Machine-learning estimates for real and hypothetical materials (not calculations)

Crystal	Symmetry	Case	Theory	Remark	Result
Ba2Ra2FeSbO8	Imma, No. 74	-	ML-r2SCAN+U	without LO-TO splitting	top optical phonon 721 cm-1
NaNbO3/KNb0.25Ta0.75O3, coherently strained to (001)-oriented SrTiO3	-	-	an ML model of a dielectric-dependent hybrid+SOC	this method failed a lab check	electron barrier from the first layer into the second 0.04 eV
Ni-Mg-Mo compound NiMgMo	P63/mmc, No. 194	-	ML-HSE06 hybrid DFT	-	energy of formation 0.07 eV/atom
MgCl2(0001) [P-3m1] on BAs(111)A [F-43m], lattice match 2	-	-	ML-r2SCAN+rVV10	this method failed a lab check	work of separation 0.22 J/m²
bcc Cr	-	single cobalt impurity atom	ML-r2SCAN meta-GGA	-	heat of solution from its element 0.55 eV
Sn12H8Pt6	P21/c, No. 14	-	ML-HSE06 hybrid DFT	-	estimated band gap 0.00 eV
BeCoBO4	Pnma	-	ML-r2SCAN meta-GGA	-	shear modulus 168 GPa
HfTe5(010) [Cmcm] on TiN(100) [Fm-3m]	-	-	ML-r2SCAN+rVV10	this method failed a lab check	work of separation 0.67 J/m²
LuGeO3	Pnma, No. 62	Lu–Ge exchange defect, charge: 0	ML-r2SCAN+U	-	energy to exchange two nearby atoms 2.20 eV
ZrAuAl2	I4/mmm	-	ML-r2SCAN meta-GGA	-	estimated band gap 0.00 eV
crystalline W3HfN4/a-HfSiO4 interface	-	-	ML-r2SCAN meta-GGA	a learned potential made the glass; this method failed a lab check	effective work function 4.80 eV
manganese rhodium antimonide (Mn3Rh4Sb)	I4/mmm, No. 139	-	ML-r2SCAN meta-GGA	-	shear modulus 87 GPa
Ba-Pd-Pt-In compound Ba2Pd3PtIn4	P-4m2, No. 115	-	ML-r2SCAN meta-GGA	-	energy of formation -0.71 eV/atom
fcc Au	-	single titanium impurity atom	ML-r2SCAN meta-GGA	-	heat of solution from its element -1.16 eV
Pb3Er8Bi5Se24	Cm	-	ML-r2SCAN+rVV10	-	shear modulus 18.9 GPa
gallium oxide (Ga2O3)	C2/m, No. 12	chlorine substituting for oxygen	ML-r2SCAN meta-GGA	further charges may be stable	transition level above valence band (0/-1) 4.21 eV